Approximate values from a learned model for known or invented materials (not simulated directly)

With ML-DFT (r2SCAN), we obtain for amorphous SiO<sub>2</sub>/HfO<sub>2</sub> with a mixed-oxide dipole layer (75% Pr, 25% Sc) (remark: a learned potential made the glass; this method failed a lab check; the HfO2 is largely crystalline) a gate threshold voltage shift of -0.518 V.

Calculations on the (011) surface of Mg2CoGe2 (C2/m) with ML-DFT (r2SCAN) yield a workfunction of 3.61 eV.

With ML-DFT (r2SCAN), we obtain for monoclinic Ga<sub>2</sub>O<sub>2</sub>PbS<sub>2</sub> (P2<sub>1</sub>, no. 4) a modulus of rigidity (G) of 23.0 GPa.

With ML-PBEsol + spin-orbit coupling, we obtain for Pr11Si3Te6I5 (P-3m1) an electrical resistivity at 300 K of 74 micro-ohm cm.